Surrogate-model predictions for real and hypothetical materials (not simulated directly):

With ML-r2SCAN, quasi-harmonic to first order, we obtain for tetragonal Mg3Al6Cd3In3Rh10 (P4/mmm) an α_V/3 at 300 K (r2SCAN) of 12 10⁻⁶/K.

With ML-r²SCAN, we obtain for rhombohedral Sc6MoO12 (R-3) a mean linear CTE at 300 K of 8 10⁻⁶/K.